Values estimated by a neural network for real and hypothetical materials

* ordered Mg0.75Cd0.125Zn0.125O (P4/mmm), absolute temperature 300 K: ML-r2SCAN meta-GGA isotopically pure lattice thermal conductivity 11.0 W/m-K
* Fe2AsS2O2 (C2/c), absolute temperature 300 K: ML-r2SCAN+U isotopically pure lattice thermal conductivity 2.17 W/m-K
* Ca6NiSn(GaO3)6 (R-3), absolute temperature 300 K: ML-r2SCAN meta-GGA isotopically pure lattice thermal conductivity 1.79 W/m-K
* Cd5In2Ga2SeS8 (P1): ML-r2SCAN meta-GGA r2SCAN-BTE orientationally averaged lattice thermal conductivity at 300 K in the isotopically pure limit 1.83 W/m-K